ML estimates for known or invented materials.

formula  theory  remark  WF_eff [eV]
a-ZrO₂ with a crystalline MoTaN₂ metal gate, interfacial oxygen 2 nm⁻²  ML-r2SCAN  a learned potential made the glass; this method failed a lab check  4.0
Mg3W on amorphous ZrO2  ML-r2SCAN  a learned potential made the glass; this method failed a lab check  3.5
a-Al₂O₃ with a largely disordered In metal gate, interfacial oxygen 4.5 nm⁻²  ML-r2SCAN  a learned potential made the glass; this method failed a lab check  4.8
crystalline Zr3MoC4 on amorphous ZrO2  ML-r2SCAN  a learned potential made the glass; this method failed a lab check  4.0
Mg3La on amorphous SiO2  ML-r2SCAN  a learned potential made the glass; this method failed a lab check  3.3
a-Al₂O₃ with a Ta₃Cu metal gate, interfacial oxygen 2 nm⁻²  ML-r2SCAN  a learned potential made the glass; this method failed a lab check  4.0
CaSc on amorphous Al2O3 with 4.5 O/nm² between them  ML-r2SCAN  a learned potential made the glass; this method failed a lab check  3.2
a-ZrO₂ with a crystalline Mo₃Ni metal gate, interfacial oxygen 4.5 nm⁻²  ML-r2SCAN  a learned potential made the glass; this method failed a lab check  4.3
a-SiO₂ with a Ti₃Y metal gate  ML-r2SCAN  a learned potential made the glass; this method failed a lab check  3.3
a-Al₂O₃ with an AlMg metal gate  ML-r2SCAN  a learned potential made the glass; this method failed a lab check  3.5
largely disordered Al3Nb on amorphous Al2O3  ML-r2SCAN  a learned potential made the glass; this method failed a lab check  3.7
a-ZrO₂ with an AlSb metal gate  ML-r2SCAN  a learned potential made the glass; this method failed a lab check  3.7
a-Al₂O₃ with a Ti₃Mo metal gate, interfacial oxygen 2 nm⁻²  ML-r2SCAN  a learned potential made the glass; this method failed a lab check  3.8
a-HfO₂ with a Hf₃Al metal gate, interfacial oxygen 7 nm⁻²  ML-r2SCAN  a learned potential made the glass; this method failed a lab check  3.5
a-Al₂O₃ with a crystalline VTaC₂ metal gate  ML-r2SCAN  a learned potential made the glass; this method failed a lab check  4.1
a-HfO₂ with a crystalline Nb₃Ca metal gate, interfacial oxygen 2 nm⁻²  ML-r2SCAN  a learned potential made the glass; this method failed a lab check  3.4
a-ZrO₂ with a largely disordered AlY metal gate, interfacial oxygen 4.5 nm⁻²  ML-r2SCAN  a learned potential made the glass; this method failed a lab check  3.5
a-HfO₂ with a Ca₃Y metal gate  ML-r2SCAN  a learned potential made the glass; this method failed a lab check  3.2
crystalline V3TiC4 on amorphous HfO2 with 2 O/nm² between them  ML-r2SCAN  a learned potential made the glass; this method failed a lab check  5.1
a-HfO₂ with a largely disordered BaW metal gate, interfacial oxygen 4.5 nm⁻²  ML-r2SCAN  a learned potential made the glass; this method failed a lab check  3.2
a-HfSiO₄ with a crystalline Cu₃Ta metal gate, interfacial oxygen 4.5 nm⁻²  ML-r2SCAN  a learned potential made the glass; this method failed a lab check  4.8
a-Al₂O₃ with a Sc₃Ti metal gate, interfacial oxygen 7 nm⁻²  ML-r2SCAN  a learned potential made the glass; this method failed a lab check  3.2
PbSi3 on amorphous ZrO2 with 7 O/nm² between them  ML-r2SCAN  a learned potential made the glass; this method failed a lab check  4.1
a-Al₂O₃ with a crystalline Ta₃HfN₄ metal gate, interfacial oxygen 4.5 nm⁻²  ML-r2SCAN  a learned potential made the glass; this method failed a lab check  4.8